Approximate values from a learned model for real and hypothetical materials.

When Na4KCo3O8 [P-3m1] is calculated with ML-r²SCAN+U, the density is 4.26 g/cm³.